## NSb2WZr4 in No. 21
ML-DFT-r2SCAN results
average speed of sound: 3.1 km s⁻¹

## CaCoLaMg2Rh in No. 59
ML-DFT-r2SCAN results
average speed of sound: 2.5 km s⁻¹

## Cr4O9S3U2 in No. 9
ML-r²SCAN+U results
average speed of sound: 3.4 km s⁻¹

## GeZnZr2 in No. 134
ML-DFT-r2SCAN results
average speed of sound: 3.3 km s⁻¹